Machine-learning estimates, not calculations

We ran surrogate HSE06 on a Na interstitial beside a B atom occupying a Ga site in wurtzite GaN and found that its complex binding energy with E_F at mid-gap is 0.26 eV.
When the W_Si-V_Si pair carrying total charge -2 in Si (diamond-cubic) is calculated with surrogate r2SCAN, the migration energy is 2.03 eV.
We ran ML-predicted r2SCAN on Br migration by the interstitial mechanism in BeO [P63mc] (wurtzite, charge +1) and found that its migration barrier is 1.86 eV.
When Fe atom at an interstitial site in charge state +2 in zinc-blende GaAs is calculated with ML-r2SCAN, the rate-limiting migration barrier is 0.55 eV.